A: H<sub>2</sub>Ni<sub>2</sub>O<sub>5</sub>Si has an ML-estimated Young's modulus of 140 gigapascals.